Machine-learning estimates, not calculations

According to ML-r2SCAN+rVV10, orthorhombic FeB(110) deposited on cubic CoAl(100) has a work per unit area to separate the interface into two free surfaces of 4.82 J/m^2. At the ML-r2SCAN+rVV10 level, cubic MgPd(110) deposited on rhombohedral Al2O3(0001) (remark: this method failed a lab check: work of separation) shows a work per unit area to separate the interface into two free surfaces of 1.67 J/m^2. According to ML-r2SCAN+rVV10, Ba(110) on a TaN(001) (rock salt type) substrate (remark: this method has passed no lab check, and failed one on pairs that react) has a reversible work per unit area to separate the interface into two free surfaces of 1.18 J/m^2. At the ML-r2SCAN+rVV10 level, Ti(0001) on a spinel-type MgGa2O4(001) substrate (remark: this method failed a lab check: a work of adhesion's change between two substrates) shows a reversible work per unit area to separate the interface into two free surfaces of 2.59 J/m^2. According to ML-r2SCAN+rVV10, orthorhombic IrGe(001) deposited on tetragonal BaWO4(112) (remark: this method failed a lab check: work of separation) has a work per unit area to separate the interface into two free surfaces of 0.63 J/m^2. According to ML-r2SCAN+rVV10, pyrite-type PdAs2(100) deposited on Cu3Au-type VIr3(100) has a work per unit area to separate the interface into two free surfaces of 3.64 J/m^2. At the ML-r2SCAN+rVV10 level, monoclinic Ir4Si5(001) deposited on orthorhombic CuSbS2(001) (remark: this method failed a lab check: work of separation) shows a work per unit area to separate the interface into two free surfaces of 1.84 J/m^2. According to ML-r2SCAN+rVV10, hexagonal Nb4AlC3(0001) deposited on 413 MAX phase AlTi4N3(0001) has a work per unit area to separate the interface into two free surfaces of 4.82 J/m^2. According to ML-r2SCAN+rVV10, cubic YPt3(110) deposited on cubic VH2(111) has a work per unit area to separate the interface into two free surfaces of 3.07 J/m^2. According to ML-r2SCAN+rVV10, rhombohedral PdCoO2(0001) deposited on monoclinic LaNbO4(110) (remark: this method failed a lab check: work of separation) has a work per unit area to separate the interface into two free surfaces of 1.53 J/m^2. According to ML-r2SCAN+rVV10, orthorhombic FeAl3Si2(001) deposited on tetragonal AgGaS2(101) (remark: this method failed a lab check: work of separation) has a work per unit area to separate the interface into two free surfaces of 1.78 J/m^2. At the ML-r2SCAN+rVV10 level, H-phase Ti2AlN(0001) deposited on tetragonal AgLaOS(001) (remark: this method failed a lab check: work of separation) shows a work per unit area to separate the interface into two free surfaces of 2.66 J/m^2. At the ML-r2SCAN+rVV10 level, P4/nmm ZrS(001) on P63/mmc CuScO2(11-22) (remark: this method failed a lab check: work of separation) shows a work per unit area to separate the interface into two free surfaces of 0.97 J/m^2. According to ML-r2SCAN+rVV10, grossite CaAl4O7(100) deposited on zircon-type NbBO4(110) has a work per unit area to separate the interface into two free surfaces of 1.17 J/m^2. At the ML-r2SCAN+rVV10 level, cubic InP(100) deposited on NaCl-type LiH(100) shows a work per unit area to separate the interface into two free surfaces of 0.55 J/m^2. At the ML-r2SCAN+rVV10 level, C49 HfGe2(021) deposited on orthorhombic CaZrO3(100) (remark: this method failed a lab check: work of separation) shows a work per unit area to separate the interface into two free surfaces of 0.83 J/m^2. At the ML-r2SCAN+rVV10 level, Pm-3m Cu3Au(100) on Fm-3m HfO2(110) (remark: this method failed a lab check: work of separation) shows a work per unit area to separate the interface into two free surfaces of 1.43 J/m^2. At the ML-r2SCAN+rVV10 level, Pm-3m Cu3Au(111) on I-42m Cu2ZnGeS4(103) (remark: this method failed a lab check: work of separation) shows a work per unit area to separate the interface into two free surfaces of 1.28 J/m^2. At the ML-r2SCAN+rVV10 level, rhombohedral NiS(11-20) deposited on orthorhombic La3TaO7(001) (remark: this method failed a lab check: work of separation) shows a work per unit area to separate the interface into two free surfaces of 1 J/m^2. At the ML-r2SCAN+rVV10 level, P-3m1 Sc2C(0001) on Pnma SrIn2O4(100) (remark: this method failed a lab check: work of separation) shows a work per unit area to separate the interface into two free surfaces of 4.43 J/m^2. At the ML-r2SCAN+rVV10 level, rhombohedral Ni3Se2(10-11) deposited on α-Ta(100) shows a work per unit area to separate the interface into two free surfaces of 3.43 J/m^2. At the ML-r2SCAN+rVV10 level, cubic ZrC(100) deposited on cubic BN(110) (remark: this method failed a lab check: work of separation) shows a work per unit area to separate the interface into two free surfaces of 0.8 J/m^2. At the ML-r2SCAN+rVV10 level, cubic ScPt3(100) deposited on cubic HfPdSn(100) (remark: this method failed a lab check: work of separation) shows a work per unit area to separate the interface into two free surfaces of 3.69 J/m^2. At the ML-r2SCAN+rVV10 level, P4/mbm Nb3B2(100) on F-43m DyNiSb(110) (remark: this method failed a lab check: work of separation) shows a work per unit area to separate the interface into two free surfaces of 3.08 J/m^2. According to ML-r2SCAN+rVV10, WC-type ZrTe(10-11) deposited on tetragonal AlInAs2(100) [zincblende (110)] (remark: this method failed a lab check: work of separation) has a work per unit area to separate the interface into two free surfaces of 1.57 J/m^2. At the ML-r2SCAN+rVV10 level, tetragonal Pd4Se(001) deposited on cubic YB12(100) shows a work per unit area to separate the interface into two free surfaces of 3.7 J/m^2. According to ML-r2SCAN+rVV10, cubic Laves phase ScNi2(111) deposited on rhombohedral NaBiO3(0001) (remark: this method failed a lab check: work of separation) has a work per unit area to separate the interface into two free surfaces of 5.25 J/m^2. At the ML-r2SCAN+rVV10 level, cubic PrB6(111) deposited on cubic ZnGa2O4(111) (remark: this method failed a lab check: work of separation) shows a work per unit area to separate the interface into two free surfaces of 1.91 J/m^2. According to ML-r2SCAN+rVV10, cubic Laves phase HfMo2(100) deposited on trigonal CaI2(0001) (remark: this method failed a lab check: work of separation) has a work per unit area to separate the interface into two free surfaces of 0.59 J/m^2. At the ML-r2SCAN+rVV10 level, tetragonal FePt(101) deposited on L12 Ni3Si(110) shows a work per unit area to separate the interface into two free surfaces of 3.87 J/m^2. At the ML-r2SCAN+rVV10 level, Fd-3m ScNi2(110) on P3121 GaPO4(10-12) (remark: this method failed a lab check: work of separation) shows a work per unit area to separate the interface into two free surfaces of 2.65 J/m^2. According to ML-r2SCAN+rVV10, orthorhombic CaAg(111) deposited on C11b TaNi2(001) has a work per unit area to separate the interface into two free surfaces of 2.66 J/m^2.